| Formula | Space group | System | Method | Remark | Result |
|---|---|---|---|---|---|
| amorphous In69Si22Ta9 oxide | - | - | ML-r²SCAN+rVV10 | a learned potential made the glass | density 6.09 g/cc |
| cadmium aluminum telluride (CdAlTe2) | No. 122 | Al/Cd site exchange, charge: 0 | ML-DFT (r2SCAN) | - | energy required to interchange two atoms on nearby lattice sites 0.33 eV |